Hf-Zr-Sr-O glass (cation ratio Hf:Zr:Sr = 61:33:6) by ML-r2SCAN+rVV10 (remark: a learned potential made the glass) → density 7.8 g/cm³
Si₃₀.₅Zr₆.₂Al₁.₉O₃₁.₉N₂₉.₅ glass by ML-r2SCAN+rVV10 (remark: a learned potential made the glass) → density 3.2 g/cm³